Estimates, from a fitted model

# ML-estimated highest Raman-active frequency [cm⁻¹]
NbCuNaCaO₅: 828
InSBr: 331
Na2Ni(TeO4)2: 798
NaSr₃TeIO₉: 760
RuGe0.23Sb2Te0.77: 241
GaGeS: 366
Mn₆Br₄O₂: 459
Ba₂Al₃Ge₂H₅: 1478
Ti₂PRh: 411
RbHgI₃: 168
AsLaOSr: 399
Co3Bi6Br8O26: 762
Zr7O8N3.84Br0.16: 756
ZnPb₂SO₆: 1137
MnFe₂S₄: 377
Yb₂Si: 236